| Compound | Symmetry | System | Theory | Remark | Result |
|---|---|---|---|---|---|
| hexagonal SrAuSb | P6₃/mmc, No. 194 | - | ML-r²SCAN | - | bulk modulus 53 GPa |
| Ti₅Si₄(100) on PaAs(100) | - | - | ML-r2SCAN+rVV10 | this method failed a lab check | work of separation 2.5 J/m² |
| Pt₃Sn(111)/1L-SnSe junction | - | - | ML-r2SCAN+rVV10 with HSE06 band edges | this method failed a lab check | electron barrier 0.9 eV |
| Immm Li2PdO2(001) on Pca21 ZrO2(100) | - | - | ML-r2SCAN+rVV10 with HSE06 band edges | - | valence offset (film less substrate) 1.5 eV |
| cubic TiTaMn₂ | Fm3̄m, No. 225 | - | ML-r²SCAN | - | bulk modulus 213 GPa |
| tetragonal Ga₂TeSe₂ | I4₁md, No. 109 | Se/Te site exchange, charge: 0 | ML-r²SCAN | - | energy to exchange two nearby atoms 0.3 eV |
| tetragonal K₁₁LiMn₄O₁₆ | I4̄2m, No. 121 | - | ML-r2SCAN+U and HSE06 | - | electronic permittivity 2.8 |
| Fe impurity in Cu at T = 400 K | - | - | ML-r²SCAN | - | free energy of segregation to grain boundaries -0.2 eV |
| rhombohedral Ba₂NiTiO₆ | R3m, No. 160 | - | ML-r²SCAN | - | bulk modulus 127 GPa |
| cubic Al₄SbAs₄P₅ | P4̄3m, No. 215 | - | ML-r2SCAN+rVV10 | - | mean linear thermal expansion at 300 K 4 ppm/K |
| rhombohedral MgB₂O₄ | R3̄, No. 148 | - | ML-DD-r2SCANH with spin-orbit coupling | - | estimated band gap 10.6 eV |
| orthorhombic V₄Zn₁₀Pt₅Rh₅ | Pmmm, No. 47 | - | ML-r²SCAN | - | plasma frequency 2.6 eV |
| TiNbO3N | C2/m | - | ML-r²SCAN | - | hole mass 3.2 m_e |
| amorphous Si₀.₇₆Ta₀.₂₄O₁.₁₇₃N₀.₆₃₁ | - | - | ML-r²SCAN | a learned potential made the glass | formation energy -2.2 eV/atom |
| orthorhombic Pd₆AlCu₅ | Immm, No. 71 | - | ML-r2SCAN+rVV10 | - | shear modulus 60 GPa |
| Li3TaO4 | I-43m | - | ML-HSE | - | estimated band gap 6.2 eV |
| rhombohedral BiSb₃Te₆ | R3̄m, No. 166 | C-on-Bi substitution | ML-r2SCAN+rVV10 with HSE06 band edges | further charges may be stable | transition level above valence band (0/-1) 0.0 eV |
| amorphous Zr₀.₆Ti₀.₄O₁.₇₁N₀.₁₉/gallium nitride | - | - | ML-r2SCAN with hybrid band edges | a learned potential made the glass; this method failed a lab check | electron barrier 0.7 eV |
| tetragonal BaLa₂MgO₅ | I4/mcm, No. 140 | - | ML-r²SCAN | - | electronic permittivity by r2SCAN 4.2 |
| cubic Cs₂Sr₂(CO₃)₃ | I2₁3, No. 199 | - | ML-r²SCAN | without LO-TO splitting | highest zone-center phonon 1495 cm-1 |
| Zn₀.₂₅Mg₀.₇₅S₀.₄₃₇₅Te₀.₅₆₂₅/magnesium sulfide heterojunction on GaAs₀.₈₁₂₅Sb₀.₁₈₇₅(001) | - | - | ML-HSE06 + spin-orbit coupling | this method failed a lab check | electron barrier from the first layer into the second 0.0 eV |
| Mg₂NF(001) on K₂HgO₂(001) | - | - | ML-r2SCAN+rVV10 | this method failed a lab check | work of separation 0.5 J/m² |
| amorphous Al43Ta33Ca18Si6 oxide | - | - | ML-HSE | a learned potential made the glass | estimated gap with tail states 5.1 eV |
| monoclinic SrScMoIO₆ | C2, No. 5 | - | ML-DD-r2SCANH with spin-orbit coupling | - | estimated band gap 3.5 eV |
| CoGa₃/Ga₂AsSb(110) metal-semiconductor junction | - | - | ML-r²SCAN | - | interface energy 0.8 J/m² |
| rhombohedral Na₂Li₆CeO₆ | R3̄, No. 148 | - | ML-r²SCAN | - | static dielectric constant 11 |
| Sc3IrGa2FeGe2 | Amm2 | - | ML-r²SCAN | - | shear modulus 71 GPa |
| ZnBeO2 | P-4m2 | - | ML-HSE | - | electronic permittivity 3.4 |
| aluminum titanate (010) on cubic zinc sulfide (100) | - | - | ML-r2SCAN+rVV10 | this method failed a lab check | work of separation 0.7 J/m² |
| monoclinic Ba₂ZrTaS₆ | P2₁/c, No. 14 | - | ML-GGA-PBEsol | - | estimated band gap 0.0 eV |
| AlSb3Sn2Te3 | Pmmn | - | ML-r2SCAN+rVV10 | - | formation energy -0.2 eV/atom |
| GaSb₀.₇₅As₀.₂₅/Ga₀.₉₃₇₅Al₀.₀₆₂₅Sb heterojunction on InP(001) | - | - | ML-HSE06 + spin-orbit coupling | this method failed a lab check | hole barrier from the first layer into the second -0.2 eV |